formula; symmetry; method; ε_2^inter(2 eV)
Hf6ZnAs; P-1; ML-r²SCAN; 21.8
orthorhombic AgSrGe2; Cmcm; ML-r²SCAN; 10.1
tetragonal Al4Ga3Fe; P4/mmm; ML-r²SCAN; 37.9
tetragonal Ga2CrLa3Ca2; I-42m; ML-r²SCAN; 20.2
tetragonal Mn4InAg3Sr2; P-4m2; ML-r²SCAN; 11.9
NiRh3Si4; R3; ML-r²SCAN; 14.7
monoclinic Zr2Hf3Sc; C2/m; ML-r²SCAN; 21.7
rhombohedral Hf4BN3; R-3m; ML-r²SCAN; 9.3
hexagonal Al3Zr2Hf2; P6/mmm; ML-r²SCAN; 24.2
orthorhombic SmSr3; Pmmm; ML-r²SCAN; 8.8
Y2AsTe; R-3m; ML-r²SCAN+rVV10; 3.77
trigonal Rh2CaBaSb2; P-3m1; ML-r²SCAN; 10.0
hexagonal ScAlCTe; P-6m2; ML-r²SCAN; 7.8
cubic Ag3Ti3Te4; I-43d; ML-r²SCAN+rVV10; 10.7
tetragonal Nb15AgPt4; P4/mmm; ML-r²SCAN; 32.0
orthorhombic NiEu2S4; Pbam; ML-r²SCAN+rVV10; 3.76
tetragonal Sn9Rh2La; I4_1/amd; ML-r²SCAN; 30.2
monoclinic Pd2Al6Sc3YCa2; Pm; ML-r²SCAN; 17.7
tetragonal In4Mg; I4/m; ML-r²SCAN; 12.8
monoclinic Sc2YLaSi4; Pm; ML-r²SCAN; 14.6
BaRhAuBi2; P21/m; ML-r²SCAN; 12.0
monoclinic Ni2La4N; C2/m; ML-r²SCAN; 16.6
Cd6CoSn2; P-62m; ML-r²SCAN; 34.1
trigonal W3V8Ti; P3m1; ML-r²SCAN; 36.1
orthorhombic TaHf6Ge2Sb3; Amm2; ML-r²SCAN; 19.8
orthorhombic SiMo2Ru2Rh2Au; Pnma; ML-r²SCAN; 38.5
orthorhombic Al16Ir9Sr2; Pmn2_1; ML-r²SCAN; 13.6
orthorhombic ZnGa2Ru5; Cmmm; ML-r²SCAN; 31.6
hexagonal Al2Zr; P6_222; ML-r²SCAN; 22.4
Ru3Al; Pnma; ML-r²SCAN; 41.1
orthorhombic Ni4LaCa; Immm; ML-r²SCAN; 20.9
ReNi; P4/mmm; ML-r²SCAN; 31.1